Surrogate-model predictions

tetragonal YSi2(001)/TiSb2(110) interface | ML-estimated r2SCAN+rVV10 | work of separation 1.86 J/m²